These calculated values have been blurred a little, so none is exact.

The table lists the approximate r2SCAN meta-GGA Em (3D, upper bound) for Ag_{i} migration in ZrSiO4 (I41/amd, zircon-type, 1+ charge state) as about 2.78 eV.
The approximate r2SCAN meta-GGA data give the energy of segregation to the interface from within GaAs for Al0.5Ga0.5As on (001) GaAs with C substitution for As at the interface (areal density 0.78 × 10¹⁴ cm⁻²) as about -0.1 eV.
The short answer is that the approximate HSE06 hybrid DFT metastable (-1/0) thermodynamic transition level below the conduction band edge for interstitial N next to interstitial O in 4H-SiC (P63mc) (remark: N_i–O_i can rearrange into a lower defect) is 2.06 eV.
Going by approximate r2SCAN (Ansatz, unrelaxed, k points: 4), the change in n-type Schottky barrier height for the Ga impurity occupying Si site 2 in atomic plane 2 of an amorphous Ti0.50(Si,Ge)0.50 contact to Si0.5Ge0.5 (sample 2, neighbouring atoms: 1 Ti, 2 Ge and 2 Si) should be 0.2 eV.
The pairing energy (> 0 is attractive) for neutral pair from neutral constituents obtained with approximate HSE06 hybrid DFT for Sc on Ga's site next to interstitial Be in wurtzite GaN (P63mc) is about 0.79 eV.
Within the approximate LDA (VASP, on a learned potential's structure) approximation, the energy of segregation per defect for the (110) twist grain boundary (Σ = 3) of Cu with C inserted interstitially in cavity 1 takes the value about -0.42 eV.
The short answer is that the approximate HSE06 hybrid DFT energy of segregation to the interface from within Si0.5Ge0.5 for P_Ge or P_Si at the Si0.5Ge0.5/Ge(001) heterointerface (areal density 1.55 × 10¹⁴ cm⁻²) (remark: the alloy is an ordered stand-in) is about 0.09 eV.
Modelling B_{i} migration in MoS2 (P63/mmc, bulk 2H, 1+ charge state) with approximate HSE06 hybrid DFT, one finds that the ΔEm for migration in the (0 0 1) plane is about 0.6 eV.
Based on approximate PBE0, the (0/+2) thermodynamic transition level above the valence band edge for the (Ge_{Al} + Hf_{Al}) complex in alpha-Al2O3 is estimated at 5.2 eV.
